{"compound": "Th8CrTc3Ag2Te8Se", "space_group": "R-3m, #166", "method": "ML-r2SCAN+rVV10", "formation energy [eV/atom]": -1.01}
{"compound": "Hf3Mn2O8", "space_group": "R-3m, #166", "method": "ML-HSE06", "electronic permittivity": 3.90}
{"compound": "C15H14N2", "space_group": "Fdd2", "system": "(111) surface", "method": "ML-r2SCAN", "ionization energy [eV]": 5.15}
{"compound": "(001) Gd2DyAl24Fe8Ni4 surface", "space_group": "I4/mmm, #139", "method": "ML-r2SCAN", "surface energy [J/m2]": 1.66}
{"compound": "amorphous Bi16As11Ti7Se66", "method": "ML-r2SCAN+rVV10", "remark": "a learned potential made the glass", "density [g/cm³]": 5.10}
{"compound": "AgLi3SiO4", "space_group": "I41/a, #88", "system": "silicon vacancy defect", "method": "ML-r2SCAN with HSE06 band edges", "remark": "further charges may be stable", "transition level above valence band (+1/0) [eV]": 1.03}
{"compound": "IrSbTe4", "space_group": "P-3m1, #164", "method": "ML-r2SCAN+rVV10", "shear modulus [GPa]": 22.0}
{"compound": "Pt3Sn(111) on La-ended La2SiO5(010) (X1 oxyorthosilicate structure)", "method": "ML-r2SCAN+rVV10 with HSE06 band edges", "electron barrier [eV]": 3.12}
{"compound": "CaPoAs3Se4", "space_group": "R-3m, #166", "method": "ML-r2SCAN", "formation energy [eV/atom]": -0.49}
{"compound": "PtTe15O48", "space_group": "R-3, #148", "method": "ML-evGW0", "estimated band gap [eV]": 3.14}
{"compound": "KScGeBr6", "space_group": "P-31c", "method": "ML-r2SCAN+rVV10", "remark": "without LO-TO splitting", "highest zone-center phonon frequency [cm-1]": 262}
{"compound": "Pnma TiSi(110) on a Pnma MoO3(100) substrate", "method": "ML-r2SCAN+rVV10 with HSE06 band edges", "remark": "this method failed a lab check", "electron barrier [eV]": 0.22}
{"compound": "Y4Mg2V3O14", "space_group": "P21/m", "method": "ML-r2SCAN+U", "estimated band gap [eV]": 0.82}
{"compound": "crystalline Ti3HfN4 on a ZrO2 substrate, with 7 O/nm² at the interface", "method": "ML-r2SCAN", "remark": "a learned potential made the glass; this method failed a lab check", "effective work function [eV]": 4.95}
{"compound": "Rh(110)/1L WSSe (S side down) junction", "method": "ML-r2SCAN+rVV10", "unrelaxed work of separation [J/m²]": 1.63}
{"compound": "ErSeF", "space_group": "P-3m1", "method": "ML-r2SCAN", "mean electron effective mass [m_e]": 0.67}